These calculated values have been blurred a little, so none is exact

[approximate DFT-HSE06] baddeleyite-type HfO2, substitutional La on the Hf site neighboring an interstitial Cu atom: E_b for (La_{Hf}-Cu_{i})× formed from La_{Hf}′ + Cu_{i}• (isolated defects minus complex) = 0.25 eV